a-ZrO2 with a RuSc metal gate / ML-r²SCAN (remark: a learned potential made the glass; this method failed a lab check) / effective work function 3.69 eV
glassy Hf0.81Mg0.19O1.19N0.42 / ML-r²SCAN (remark: a learned potential made the glass) / static dielectric constant 20.8
Ba2 Ge1 Se4 (P2_1/m, no. 11), (011) surface plane, from the bulk band edges / ML-HSE / ionization energy 4.89 eV
film of silver(111) on barium fluoride (111) (fluorite structure) / ML-r2SCAN+rVV10 (remark: this method failed a lab check) / work of separation 0.42 J/m²
Ca2 O5 Y2 (P2_1/c, no. 14) / ML-HSE / predicted band gap 5.30 eV
Cr1 In1 La3 S7 (P6_3, no. 173), neutral sulfur-site vacancy (V_{S}), S-rich / ML-r²SCAN / formation energy 2.24 eV
Li1 Mg1 Tb1 Te3 (Cmcm, no. 63) / ML-GW (G0W0@r2SCAN) (remark: 4f levels left out) / predicted band gap 2.45 eV
Fm-3m NaCl(100) on Ibam Na3AgO2(110) / ML-r2SCAN+rVV10 (remark: this method failed a lab check) / work of separation 0.50 J/m²